Approximate values from a learned model:

Crystal & Symmetry & System & Functional & Formation energy of a close antisite pair [eV] \\
\hline
BeB$_{4}$S$_{7}$ & Cc & (Be_B + B_Be) defect complex, charge: 0 & ML-r²SCAN+rVV10 & 0.33 \\
TiGa$_{4}$O$_{8}$ & C2/m & (Ga_Ti + Ti_Ga) defect complex, charge: 0 & ML-r2SCAN & 0.25 \\
Bi$_{4}$Ni$_{8}$InAl$_{3}$Te$_{8}$ & R$\bar{3}$ & (Te_Bi + Bi_Te) defect complex, charge: 0 & ML-r²SCAN+rVV10 & 0.39 \\
Sc$_{2}$GeS & P4/nmm & (Ge_Sc + Sc_Ge) defect complex, charge: 0 & ML-r2SCAN & 5.95 \\
ScAgBa$_{2}$O$_{4}$ & P4/mmm & (Sc_Ag + Ag_Sc) defect complex, charge: 0 & ML-r2SCAN & 3.37 \\
SrGe$_{2}$ & R$\bar{3}$m & (Sr_Ge + Ge_Sr) defect complex, charge: 0 & ML-r2SCAN & 4.16 \\
SnHgAg$_{2}$S$_{4}$ & I$\bar{4}$2m & (Ag_Hg + Hg_Ag) defect complex, charge: 0 & ML-r2SCAN & 0.15 \\
ScNbO4 & P2/c & Sc and Nb on each other's sites, charge: 0 & ML-r2SCAN & 0.84 \\
Ti6Co3Pt5Se6O2 & P4/mmm & Co and Pt on each other's sites, charge: 0 & ML-r²SCAN+U & 0.25 \\
In$_{4}$CuBa & Cmcm & (Cu_In + In_Cu) defect complex, charge: 0 & ML-r2SCAN & 0.68 \\
MgSrO3 & Pnma & Mg and Sr on each other's sites, charge: 0 & ML-r²SCAN+U & 3.08 \\
MgLuRbS$_{3}$ & Cmcm & (Rb_Lu + Lu_Rb) defect complex, charge: 0 & ML-r²SCAN+rVV10 & 3.07 \\
V$_{2}$Se$_{3}$ & C2/m & one vanadium and one selenium atom with their lattice sites swapped, charge: 0 & ML-r²SCAN+rVV10 & 5.69 \\
SnAg$_{2}$Te$_{3}$ & Imm2 & (Ag_Sn + Sn_Ag) defect complex, charge: 0 & ML-r²SCAN+rVV10 & 0.96 \\
Mo$_{2}$B & I4/mcm & (B_Mo + Mo_B) defect complex, charge: 0 & ML-r2SCAN & 6.54 \\
Sr4Ca2Mg3Si6O21 & P21/c & Sr and Si on each other's sites, charge: 0 & ML-r2SCAN & 5.66 \\
SnCuZr & P$\bar{6}$2c & (Cu_Sn + Sn_Cu) defect complex, charge: 0 & ML-r2SCAN & 1.58 \\
GaZnCe & P6$_{3}$/mmc & (Ga_Ce + Ce_Ga) defect complex, charge: 0 & ML-r2SCAN & 3.58 \\
La3MnO6 & Cmc21 & La and Mn on each other's sites, charge: 0 & ML-r²SCAN+U & 1.95 \\
Ti$_{3}$C$_{2}$H$_{3}$ & R$\bar{3}$m & (C_H + H_C) defect complex, charge: 0 & ML-r2SCAN & -0.01 \\
Sn$_{2}$MnO$_{4}$ & I4$_{1}$/a & (Mn_Sn + Sn_Mn) defect complex, charge: 0 & ML-r²SCAN+U & 0.94 \\
Sn$_{5}$Mg$_{3}$ & Cmcm & (Mg_Sn + Sn_Mg) defect complex, charge: 0 & ML-r2SCAN & 0.27 \\
FePd$_{12}$Sc$_{3}$ & P4/mmm & (Sc_Fe + Fe_Sc) defect complex, charge: 0 & ML-r2SCAN & -0.05 \\
In$_{4}$RhCu$_{3}$ & I$\bar{4}$2m & (Cu_Rh + Rh_Cu) defect complex, charge: 0 & ML-r2SCAN & 0.14 \\
Au$_{2}$Al$_{3}$Sn & Pbcn & (Al_Au + Au_Al) defect complex, charge: 0 & ML-r2SCAN & 1.20 \\
NbB & Pnma & (B_Nb + Nb_B) defect complex, charge: 0 & ML-r2SCAN & 10.55 \\
B$_{13}$Si$_{2}$ & R$\bar{3}$m & (B_Si + Si_B) defect complex, charge: 0 & ML-r2SCAN & 1.21 \\
Mg$_{2}$CoMn & P4/mmm & (Co_Mn + Mn_Co) defect complex, charge: 0 & ML-r2SCAN & 0.24 \\
La$_{5}$Ca$_{5}$Si$_{8}$ & Cm & (Ca_Si + Si_Ca) defect complex, charge: 0 & ML-r2SCAN & 2.53 \\
Ti$_{3}$Mg$_{2}$YS$_{8}$ & R$\bar{3}$m & (Ti_Y + Y_Ti) defect complex, charge: 0 & ML-r²SCAN+rVV10 & 0.06 \\
ThNaRbAs$_{2}$O$_{8}$ & C2/c & (Na_Th + Th_Na) defect complex, charge: 0 & ML-r2SCAN & 1.57 \\
PdNa$_{2}$ & I4/mmm & (Na_Pd + Pd_Na) defect complex, charge: 0 & ML-r2SCAN & 0.81 \\